## monoclinic Ti₃SnO₈ [P2/m]
ML-HSE06, of the electrons alone, at long wavelengths results
birefringence: 0.222

## rhombohedral Cd₂ScY₃Se₈ [R3̄m]
ML-HSE results
birefringence: 0.027

## tetragonal AgZn₂GaTe₄ [I4̄2m]
ML-r²SCAN results
birefringence: 0.014

## wurtzite-stannite copper magnesium tin sulfide
ML-HSE results
birefringence: 0.125